Surrogate-model predictions

Within ML-estimated r2SCAN+rVV10, tetragonal pentatungsten trisilicide (110) on top of hcp lutetium (0001) is found to have a work of separation W_sep of 3.84 J m⁻².